Machine-learning estimates, not calculations

## monoclinic HfO2 (P2_1/c), sodium–fluorine complex (Na_i–F_i)
surrogate HSE06 hybrid DFT results
remark: shallow levels aren't counted
(+/0) defect level above the top of the valence band: 1.06 eV